IrAuSn2 in Pmmn, no. 59 by ML-DFT-r2SCAN -> reflectance (650 nm) 55 %
Ni2MnZn4 in Cmmm, no. 65 by ML-DFT-r2SCAN -> reflectance (650 nm) 58 %